Properties predicted by machine learning for materials that may not exist (not calculations):

Formula & Symmetry & Functional & Rigidity modulus [GPa] \\
\hline
Pb$_4$InNb$_3$O$_{12}$ & Im$\bar{3}$m, cubic & ML-DFT-r2SCAN & 70 \\